## Sr7Hf2NbAlO15 (P2/m)
ML-HSE06 hybrid DFT results
predicted bandgap: 4.2 eV

## monoclinic Ba₃Ge₄O₁₄Sc₂ (C2, No. 5)
ML-HSE06 hybrid DFT results
predicted bandgap: 5.4 eV

## orthorhombic Co₂Mn (Cmcm, No. 63)
ML-HSE06 hybrid DFT results
predicted bandgap: 0.0 eV

## orthorhombic CdGeNiO₄ (Pnma, No. 62)
ML-HSE06 hybrid DFT results
predicted bandgap: 3.2 eV

## triclinic CuF₆MgRb₂ (P1, No. 1)
ML-HSE06 hybrid DFT results
predicted bandgap: 4.5 eV

## monoclinic Br₅MnSrTl (C2/c, No. 15)
ML-HSE06 hybrid DFT results
predicted bandgap: 4.8 eV

## triclinic Al₄LaSi₃ (P1̄, No. 2)
ML-HSE06 hybrid DFT results
predicted bandgap: 0.0 eV

## triclinic O₁₀P₂Pb₂S (P1̄, No. 2)
ML-DD-r²SCANH with spin-orbit coupling results
predicted bandgap: 6.9 eV

## rhombohedral AlTe (aluminium monotelluride) (R3m, No. 160)
ML-HSE06+D3 results
predicted bandgap: 1.4 eV

## trigonal Cu₄La₃NdO₁₀ (P3m1, No. 156)
ML-HSE06 hybrid DFT results
remark: 4f levels left out
predicted bandgap: 2.6 eV

## tetragonal BaIn₂Nd₂O₇ (P4₂/mnm, No. 136)
ML-HSE06 hybrid DFT results
remark: 4f levels left out
predicted bandgap: 4.1 eV

## monoclinic Ba₂GeO₂Te₂ (P2₁/m, No. 11)
ML-HSE06 hybrid DFT results
predicted bandgap: 1.8 eV